ML estimates for known or invented materials:

| compound | space group | theory | result |
|---|---|---|---|
| TiNb7 | I4/mmm, No. 139 | ML-r2SCAN | imaginary part of the interband dielectric function at 1.25 eV 17.0 |
| Eu2ZnSn3 | P63/mmc, No. 194 | ML-r2SCAN | predicted band gap with SOC 0.00 eV |